Estimates for ideal, clean interfaces

Crystal	Functional	Remark	Work of separation W_sep [J m-2]
Fm-3m Au(110) on Fm-3m CoSi2(111)	ML-r²SCAN+rVV10	-	2.41
film of Ag2F(10-10) on Ga(111)	ML-r²SCAN+rVV10	-	1.71
film of Zr(0001) on rutile-structured TiO2(110)	ML-r²SCAN+rVV10	this method failed a lab check: a work of adhesion's change between two substrates	3.33
film of SrMg(111) on InGa3N4(010) [wurtzite (11-20)]	ML-r²SCAN+rVV10	this method failed a lab check: work of separation	2.12
P4/nmm Ta2Se(001) on Pm-3n W(100)	ML-r²SCAN+rVV10	-	1.62
film of NbB(010) on W5Si3(100)	ML-r²SCAN+rVV10	-	3.26
film of Mo2B(101) on Ti2N(111)	ML-r²SCAN+rVV10	-	4.22
film of hexagonal La(0001) on hexagonal ZnS(10-10)	ML-r²SCAN+rVV10	this method failed a lab check: work of separation	1.89
film of Sr3BiN(110) on CuBSe2(101)	ML-r²SCAN+rVV10	-	1.48
film of HfSiS(001) on BaNbO3(100)	ML-r²SCAN+rVV10	-	1.16
AgMg(110) on Ti-ended PbTiO3(100) (tetragonal perovskite structure)	ML-r²SCAN+rVV10	this method failed a lab check: a work of adhesion's change between two substrates	1.31
film of cubic GeTe(100) on BaHI(001)	ML-r²SCAN+rVV10	-	0.2
film of TlF(100) on CuRhO2(10-14)	ML-r²SCAN+rVV10	-	0.51
Fm-3m Al(111) on Pnnm CaBr2(110)	ML-r²SCAN+rVV10	this method failed a lab check: work of separation	0.21
film of RhTe(10-11) on BaO(100)	ML-r²SCAN+rVV10	this method failed a lab check: work of separation	0.89
film of Nb4N5(100) on NdTe(100)	ML-r²SCAN+rVV10	-	1.87